Estimates, from a fitted model

For each compound: ML-estimated highest optical phonon frequency [cm-1]; ML-estimated Debye temperature [kelvin]
Ni4Si2O7(OH)2: 2100 571
Na3Y3Bi8Se12S6: 240 200
Tl4NiSeO6: 730 177
CaIr0.4Rh0.6O3: 670 422
Li2Hg7P8Br6: 460 167
SnSe3: 250 182
Zn0.66Fe0.34S (P63mc): 360 314
BeAl1.9917Cr0.0067Fe0.0008Ba0.0008O4: 900 1042